# Surrogate-model predictions for known or invented materials (not simulated directly)

Rh2CrO6 [P42/mnm]; ML-r2SCAN+U; elastic modulus: 270 GPa
La2GaGeSiN5 [Cmc21]; ML-r2SCAN; elastic modulus: 186 GPa
Au4FeW [C2/m]; ML-PBEsol; elastic modulus: 115 GPa
Th2Ni3PtAs4 [P-4m2]; ML-r2SCAN; elastic modulus: 130 GPa
La3Al [Pm-3m]; ML-PBEsol; elastic modulus: 53 GPa
Cd4PtO6 [R-3c]; ML-r2SCAN+rVV10; elastic modulus: 124 GPa
Ni3OTe2 [P4/nmm]; ML-r2SCAN+rVV10; elastic modulus: 53 GPa
Pb7Fe22O40 [P-1]; ML-r2SCAN+U; elastic modulus: 111 GPa